A machine-learned model estimated all of the following values to approximate the stated functional; they are not calculations or measurements. Some random noise has been added.

Turning to Sn(100)/Co-terminated CoSi(111) with C at 4.5 atoms per nm² between film and substrate (remark: not checked against measurements), the ML-DFT (r2SCAN) separation energy per unit area (after relaxation, impurity kept on the side that minimizes the energy) amounts to about 1.2 J m⁻².
For a film of Pd(001) on SnO$_{2}$(101) with Cl at 10.4 atoms per nm² at the interface (remark: this method failed a lab check: a work of adhesion's change between two substrates), ML-r²SCAN+rVV10 gives the relaxed work of separation as 0.39 J m⁻².
The ML-DFT (r2SCAN) value of the impurity-modified work of separation for the Pd(001)/YTaO$_{4}$(010) stack with 1 ML of Cl between the layers (remark: not checked against measurements) is about 0.1 J m⁻².
The relaxed work of adhesion for baddeleyite-type ZrO$_{2}$($\bar{1}$11) covered first with N at 2.3 atoms per nm² and then with Cu(111) (remark: this method failed a lab check: a work of adhesion's change between two substrates), according to ML-r²SCAN+rVV10, is about 1.43 J m⁻².
Applied to the Rh(111)-on-LaPO$_{4}$(010) interface carrying 1/3 ML of B (remark: this method failed a lab check: a work of adhesion's change between two substrates), ML-r²SCAN+rVV10 gives the interfacial work of separation (both surfaces relaxed, impurity retained by the one that binds it more strongly) as 0.9 J m⁻².
Checked the ML-DFT (r2SCAN) relaxed film-substrate work of separation for the Ni(111)/IrO$_{2}$(110) junction incorporating B impurities at 1.0e15 cm⁻² (remark: not checked against measurements) and got 3.3 J m⁻².
Evaluating the relaxed adhesion energy (work per area to split the interface, minimized over which surface keeps the impurity) for the Pb(001)/TiO2-terminated SrTiO$_{3}$(001) stack with a sheet density of 1.3e15 B atoms per cm² between the layers (remark: this method failed a lab check: a work of adhesion's change between two substrates) with ML-r²SCAN+rVV10 gives 1.42 J m⁻².
When the Re(0001)/MoO$_{2}$($\bar{1}$01) stack with 6.2 atoms/nm² of C between the layers (remark: not checked against measurements) is treated with ML-DFT (r2SCAN), the impurity-modified work of separation is about 1.7 J m⁻².
Density functional theory with ML-DFT (r2SCAN) puts the relaxed work of adhesion for the Rh(111)-on-LaAlO$_{3}$(10$\bar{1}$4) interface carrying 4.1e14 atoms/cm² of C (remark: not checked against measurements) at 1.0 J m⁻².
Here the work of separation after relaxation for YF$_{3}$(001) covered first with an amount of Cl equivalent to 0.79 ML and then with Ru(0001) (remark: not checked against measurements) is given by ML-DFT (r2SCAN) as about 0.1 J m⁻².
In this work, the relaxed film-substrate work of separation for an interface holding Cr at a coverage of 0.20 ML between Pd(111) and baddeleyite-type HfO$_{2}$(111) (remark: not checked against measurements) at the ML-DFT (r2SCAN) level is 0.9 J m⁻².
Property: relaxed separation energy per unit area; system: Mo(110)/Pd-terminated PdCoO$_{2}$(0001) with 1.3e15 atoms/cm² of Cl between film and substrate (remark: not checked against measurements); ML-DFT (r2SCAN) value: about 1.9 J m⁻².
The table lists the ML-r²SCAN+rVV10 work of separation (relaxed, with the impurity staying on whichever surface gives the lower energy) for a film of Cr(110) on rutile-type GeO$_{2}$(110) with an amount of Mg equivalent to 1/4 ML at the interface (remark: this method failed a lab check: a work of adhesion's change between two substrates) as 1.9 J m⁻².
Note on Ta(110) on LiYF$_{4}$(101) with an amount of Cl equivalent to 0.58 ML where the two meet (remark: this method failed a lab check: a work of adhesion's change between two substrates): impurity-modified work of separation with ML-r²SCAN+rVV10 is about 0.5 J m⁻².
With ML-r²SCAN+rVV10, the work of separation (relaxed separated slabs minus the joined interface, per unit area, with the impurity on its preferred side) for W(110) in contact with Hf-terminated SrHfO$_{3}$(101) across an interface containing B at 0.78 monolayer coverage (remark: this method failed a lab check: a work of adhesion's change between two substrates) is 1.44 J m⁻².
